# Approximate values from a learned model for materials that may not exist (not calculations)

According to ML-r2SCAN meta-GGA, the (112̄0) HgMgTe₂ surface (No. 160) has an ionisation energy of 5.5 eV.